Machine-learning estimates, not calculations

Formula & Case & Theory & Binding energy of the -2 complex [eV] \\
\hline
monoclinic ZrO2 & Si replacing a Zr atom beside Ge at a Zr site & surrogate HSE06 & 0.57 \\